Machine-learning estimates, not calculations

Q: What does ML-estimated DFT-HSE06 give for a Ba–Mo defect pair (Ba_Hf–Mo_Hf) in monoclinic HfO2 [P2_1/c]?
A: The pair binding energy for (Ba_Hf-Mo_Hf)⁻ from Ba_Hf²⁻ + Mo_Hf⁺ (positive = bound) is 0.76 eV.

Q: What does surrogate DFT-HSE06 give for a Ga–C defect pair (Ga_C–C_i) in 4H-SiC?
A: The pair binding energy for neutral pair from neutral constituents (positive = bound) is 1.91 eV.

Q: What does estimated DFT-HSE06 give for a F–F defect pair (F_As–F_i) in zinc-blende GaAs [F-43m]?
A: The pair binding energy for Fermi energy at mid-gap (positive = bound) is 2.09 eV.

Task: estimate the ML-predicted DFT-HSE06 result for Si on N's site next to Y on Ga's site in wurtzite GaN [P63mc].
Answer: pair binding energy for Fermi energy at the valence band edge (positive = bound) 1.07 eV

Q: What does ML-DFT-HSE06 give for a Mg–vacancy defect pair (Mg_Hf–Va_Hf) in monoclinic ordered Hf0.5Zr0.5O2 [Pc] (an ordered alloy)?
A: The pair binding energy for (Mg_Hf-Va_Hf)²⁻ from Mg_Hf²⁻ + Va_Hf⁰ (positive = bound) is 0.75 eV.

Q: What does surrogate DFT-HSE06 give for a vacancy–K defect pair (Va_Si–K_i) in low quartz (SiO2)?
A: The pair binding energy for (Va_Si-K_i)³⁻ from Va_Si⁴⁻ + K_i⁺ (positive = bound) is 5.21 eV.

Task: estimate the surrogate DFT-HSE06 result for an As–Ga defect pair (As_In–Ga_P) in zinc-blende InP.
Answer: pair binding energy for Fermi energy at mid-gap (positive = bound) 1.69 eV

Task: estimate the ML-predicted DFT-HSE06 result for a Be–In defect pair (Be_Cd–In_Cd) in zinc-blende CdTe [F-43m].
Answer: pair binding energy for Fermi energy at the valence band edge (positive = bound) 0.07 eV

Task: estimate the ML-predicted DFT-HSE06 result for a P–Ti defect pair (P_N–Ti_Si) in beta-Si3N4 [P6_3/m].
Answer: pair binding energy for (P_N-Ti_Si)²⁻ from P_N⁰ + Ti_Si²⁻ (positive = bound) 0.55 eV

Task: estimate the ML-DFT-HSE06 result for a Se–Cu defect pair (Se_Si–Cu_i) in diamond cubic Si [Fd-3m].
Answer: pair binding energy for Fermi energy at the conduction band edge (positive = bound) 0.78 eV

Q: What does ML-DFT-HSE06 give for an In–Na defect pair (In_Ge–Na_i) in diamond-cubic Ge [Fd-3m]?
A: The pair binding energy for Fermi energy at the valence band edge (positive = bound) is 0.42 eV.

Q: What does ML-predicted DFT-HSE06 give for a Hf–Sn defect pair (Hf_Al–Sn_Al) in sapphire (Al2O3)?
A: The pair binding energy for (Hf_Al-Sn_Al)²⁺ from Hf_Al⁺ + Sn_Al⁺ (positive = bound) is -0.41 eV.

Q: What does estimated DFT-HSE06 give for a P–Co defect pair (P_Y–Co_i) in cubic Y2O3 [Ia-3]?
A: The pair binding energy for (P_Y-Co_i)⁰ from P_Y⁰ + Co_i⁰ (positive = bound) is 1.39 eV.

Q: What does surrogate DFT-HSE06 give for Se on O's site next to Se on O's site in beta-Ga2O3 [C2/m]?
A: The pair binding energy for (Se_O-Se_O)⁰ from Se_O⁰ + Se_O⁰ (positive = bound) is 0.13 eV.

Q: What does surrogate DFT-HSE06 give for Ag on Ti's site next to Ba on Ti's site in rutile TiO2 [P42/mnm]?
A: The pair binding energy for (Ag_Ti-Ba_Ti)⁰ from Ag_Ti⁰ + Ba_Ti⁰ (positive = bound) is 0.76 eV.

Task: estimate the surrogate DFT-HSE06 result for B on Zn's site next to a vacancy of O in wurtzite ZnO [P63mc].
Answer: pair binding energy for (B_Zn-Va_O)³⁺ from B_Zn⁺ + Va_O²⁺ (positive = bound) -0.05 eV

Task: estimate the ML-estimated DFT-HSE06 result for an In–Cr defect pair (In_B–Cr_i) in cubic BN [F-43m].
Answer: pair binding energy for (In_B-Cr_i)⁰ from In_B⁰ + Cr_i⁰ (positive = bound) 0.66 eV

Task: estimate the estimated DFT-HSE06 result for a B–Sr defect pair (B_Al–Sr_Al) in w-AlN.
Answer: pair binding energy for neutral pair from neutral constituents (positive = bound) 1.07 eV

Q: What does surrogate DFT-HSE06 give for F on Ge's site next to interstitial N in zinc-blende SiGe [F-43m] (an ordered alloy)?
A: The pair binding energy for Fermi energy at the conduction band edge (positive = bound) is 1.73 eV.

Task: estimate the estimated DFT-HSE06 result for Si on W's site next to interstitial W in 2H-WSe2 [P63/mmc].
Answer: pair binding energy for Fermi energy at the conduction band edge (positive = bound) 1.36 eV

Q: What does surrogate DFT-HSE06 give for a vacancy–Be defect pair (Va_S–Be_i) in zinc-blende ZnS?
A: The pair binding energy for neutral pair from neutral constituents (positive = bound) is 1.98 eV.

Q: What does ML-estimated DFT-HSE06 give for a C–Li defect pair (C_S–Li_W) in 2H-WS2?
A: The pair binding energy for neutral pair from neutral constituents (positive = bound) is 1.41 eV.

Task: estimate the ML-estimated DFT-HSE06 result for In on Ge's site next to Li on Ge's site in rutile GeO2 [P42/mnm].
Answer: pair binding energy for neutral pair from neutral constituents (positive = bound) 1.23 eV

Task: estimate the estimated DFT-HSE06 result for an As–Cl defect pair (As_O–Cl_O) in monoclinic ZrO2 [P2_1/c].
Answer: pair binding energy for (As_O-Cl_O)⁸⁺ from As_O⁷⁺ + Cl_O⁺ (positive = bound) -0.4 eV